Machine-learning estimates, not calculations

[ML-predicted r2SCAN+rVV10] fcc Al(100)/tetragonal TaAs(001): interface separation energy = 3.98 J/m²
[ML-predicted r2SCAN+rVV10] orthorhombic NiGe(001)/tetragonal CdZnTe₂(100) [zincblende (110)] (remark: this method failed a lab check: work of separation): interface separation energy = 0.77 J/m²
[ML-predicted r2SCAN+rVV10] tetragonal Hf₃Si₂(100)/cubic HfO₂(110) (remark: this method failed a lab check: work of separation): interface separation energy = 2.13 J/m²
[ML-predicted r2SCAN+rVV10] γ′-Cu₃Al(100)/monoclinic Nb₂Se(100): interface separation energy = 2.14 J/m²
[ML-predicted r2SCAN+rVV10] β-TeO₃(011̄2)/orthorhombic SrCaSn(100): interface separation energy = 4.13 J/m²
[ML-predicted r2SCAN+rVV10] I4/mcm SrS2(112) on Pm-3m KZnF3(100): interface separation energy = 1.08 J/m²
[ML-predicted r2SCAN+rVV10] Sc(0001) coating on NbC(001) (remark: this method has passed no lab check, and failed one on pairs that react): work of interfacial separation per unit area = 3.17 J/m²
[ML-predicted r2SCAN+rVV10] cubic Ta₃Al₂C(100)/cubic Mo₃Si(110): interface separation energy = 5.05 J/m²